However they are worded, all statements below give machine-learned estimates of the named method's results, not calculations or measurements. Some random noise has been added.

For the relaxed film-substrate work of separation of the Cu(111)/B-ended ZrB2(0001) (aluminium diboride structure) stack with 9.9e14 atoms/cm² of S between the layers (remark: not checked against measurements), estimated r2SCAN yields about 0.5 J/m2.
Estimated r2SCAN puts the relaxed interfacial work of separation for Ta(110) on BeO(11-20) (wurtzite structure) with Mg impurities at 1.6e14 cm⁻² between them (remark: not checked against measurements) at about 0.73 J/m2.
When WSi2(001) (molybdenum disilicide structure) coated with In(101), with H at an areal density of 13.4 nm^-2 at the boundary (remark: not checked against measurements) is treated with estimated r2SCAN, the film-substrate work of separation (including relaxation, with the impurity remaining on the surface where it is more stable) is 0.41 J/m2.
With the estimated r2SCAN+rVV10 functional, the relaxed work of separation (impurity left on the energetically preferred surface) for Mo(110) in contact with Mo2C(101) (ζ-Fe2N structure) across an interface containing H at 0.58 monolayer coverage (remark: this method has passed no lab check, and failed one on pairs that react) works out to 3.48 J/m².
The estimated r2SCAN result for the relaxed separation energy per unit area of Cu(111) deposited over an amount of Zr equivalent to 0.45 ML on anti-rutile-type Ti2N(111) (remark: not checked against measurements) is about 2.8 J/m2.
At the estimated r2SCAN+rVV10 level, the relaxed separation work for the Cd(0001)/B-ended aluminium diboride-type NbB2(0001) junction incorporating 5.2 C atoms per square nanometre (remark: this method has passed no lab check, and failed one on pairs that react) is 0.90 J/m2.
Our estimated r2SCAN estimate of the relaxed work of adhesion for the interface between Rh(111) and rock salt-type KBr(001) containing N at a coverage of 0.25 ML (remark: not checked against measurements) is about 0.3 J/m2.
With estimated r2SCAN, the film-substrate work of separation (including relaxation, with the impurity remaining on the surface where it is more stable) for a film of Sb(0001) on C-ended W2C(110) (ζ-Fe2N structure) with a sheet density of 7.5e14 S atoms per cm² at the interface (remark: not checked against measurements) is about 0.0 J/m2.
If you need the relaxed film-substrate work of separation for the Ag(001)/TaSi2(0001) (C40 structure) boundary decorated with Zr impurities at 1.3e15 cm⁻² (remark: this method has passed no lab check, and failed one on pairs that react), estimated r2SCAN+rVV10 gives about 2.7 J/m2.
